Surrogate-model predictions

estimated r2SCAN+rVV10 predicts that P6/mmm NbB2(10-11) on P4/nmm BaHI(001) (remark: this method failed a lab check: work of separation) has a separation work of 0.36 J m-2.